Machine-learning estimates (not simulated directly):

Within ML-HSE06 + spin-orbit coupling, the interface of In0.3125Ga0.6875As0.6875P0.3125 with In0.5625Ga0.4375As0.9375Sb0.0625, coherently strained to (001)-oriented ZnSe (remark: this method failed a lab check) is found to have a valence band step from the second layer to the first layer of -0.38 eV.
Cu6Sc5 (Cmmm) was studied in ML-r²SCAN, where its estimated E_gap equals 0.00 eV.
Within ML-r²SCAN, a Fe6CoNiGe2B2(102) slab (P4/mmm) is found to have a vacuum work function of 4.56 eV.
AcCdAsSe (I-4m2) was studied in ML-r2SCAN+rVV10, where its electron effective mass m* equals 0.185 m_0.